Surrogate-model predictions for possibly hypothetical materials:

| Compound | Method | Interface energy [J/m²] |
|---|---|---|
| YCu₂/Ga₂AsSb(001) interface | ML-r2SCAN | -0.83 |
| TaGe₂/3C-SiC(110) interface | ML-r2SCAN | 2.52 |
| LaSe/CdSe(000-1) interface | ML-r2SCAN | -0.57 |
| NbGe₂/ZnO(0001) interface | ML-r2SCAN | 1.06 |